Machine-learning estimates (not first-principles results)

[ML-DFT (r2SCAN)] YPt₂ on an In₂AsP(001) substrate: interfacial energy = 0.26 J/m²
[ML-DFT (r2SCAN)] NiSi on β-Ga2O3(-201): interfacial energy = -0.21 J/m²
[ML-DFT (r2SCAN)] YGe on an O-terminated diamond(001) substrate: interfacial energy = -5.22 J/m²
[ML-DFT (r2SCAN)] Mo₂N on a Si(110) substrate, with interfacial Ca: interfacial energy = 0.51 J/m²
[ML-DFT (r2SCAN)] Sc3In on AlP(001): interfacial energy = -0.74 J/m²
[ML-DFT (r2SCAN)] Ti₃Rh₅ on a ZnTe(001) substrate: interfacial energy = 1.04 J/m²
[ML-DFT (r2SCAN)] ScAg₄ on a GaAs(110) substrate: interfacial energy = 0.32 J/m²
[ML-DFT (r2SCAN)] Ru₂Si on a Cd₂SeTe(110) substrate: interfacial energy = 1.30 J/m²
[ML-DFT (r2SCAN)] Ho on a GaAs(001) substrate: interfacial energy = -3.67 J/m²
[ML-DFT (r2SCAN)] PdSn on a β-Ga₂O₃(-201) substrate: interfacial energy = 1.41 J/m²
[ML-DFT (r2SCAN)] Ti₅Ge₃ on an AlAs(110) substrate: interfacial energy = 0.86 J/m²
[ML-DFT (r2SCAN)] VIr on a Si(001) substrate, with interfacial Sb: interfacial energy = 0.64 J/m²